{"compound": "Cu5Sn2Te7", "space_group": "Cc", "method": "ML-r2SCAN meta-GGA", "ρ0λ product [×10⁻¹⁶ Ω m²]": 50.8}
{"compound": "Mg5Ni2Zn5", "space_group": "C2/m", "method": "ML-r2SCAN meta-GGA", "ρ0λ product [×10⁻¹⁶ Ω m²]": 12.9}
{"compound": "Ti5InSc2", "space_group": "I4/mcm", "method": "ML-r2SCAN meta-GGA", "ρ0λ product [×10⁻¹⁶ Ω m²]": 29.3}
{"compound": "MgNb4Ni5", "space_group": "P4/mmm", "method": "ML-r2SCAN meta-GGA", "ρ0λ product [×10⁻¹⁶ Ω m²]": 9.1}
{"compound": "ZrTiS4", "space_group": "P2/m", "method": "ML-r2SCAN+rVV10", "ρ0λ product [×10⁻¹⁶ Ω m²]": 589}
{"compound": "ScHf5C6", "space_group": "C2/m", "method": "ML-r2SCAN meta-GGA", "ρ0λ product [×10⁻¹⁶ Ω m²]": 17.0}
{"compound": "Sr2Pt3AuGa4", "space_group": "P-4m2", "method": "ML-r2SCAN meta-GGA", "ρ0λ product [×10⁻¹⁶ Ω m²]": 14.2}
{"compound": "Fe4MgGaP2", "space_group": "P-6m2", "method": "ML-r2SCAN meta-GGA", "ρ0λ product [×10⁻¹⁶ Ω m²]": 28.4}
{"compound": "NbCu9Sb2", "space_group": "P4/mmm", "method": "ML-r2SCAN meta-GGA", "ρ0λ product [×10⁻¹⁶ Ω m²]": 17.5}
{"compound": "Sr3Ca6Ga7Ge5", "space_group": "P4/mmm", "method": "ML-r2SCAN meta-GGA", "ρ0λ product [×10⁻¹⁶ Ω m²]": 44.6}
{"compound": "Y3Sb9Sn2", "space_group": "Immm", "method": "ML-r2SCAN meta-GGA", "ρ0λ product [×10⁻¹⁶ Ω m²]": 27.3}
{"compound": "CuIrS4", "space_group": "C2/m", "method": "ML-r2SCAN+rVV10", "ρ0λ product [×10⁻¹⁶ Ω m²]": 44.3}